Estimated by a model fitted to DFT

With ML-estimated HSE06 hybrid DFT, we obtain for interstitial Cu next to interstitial F in monoclinic HfO2 (P21/c) an E<sub>b</sub> ((Cu<sub>i</sub>-F<sub>i</sub>)<sup>••</sup> formed from Cu<sub>i</sub><sup>••</sup> + F<sub>i</sub><sup>×</sup>, isolated defects minus complex) of 0.57 eV. With surrogate r2SCAN meta-GGA, we obtain for interstitial As diffusion in tetragonal ZrO<sub>2</sub> (P4<sub>2</sub>/nmc, tetragonal) (charge state +1) a migration barrier of 1.37 eV.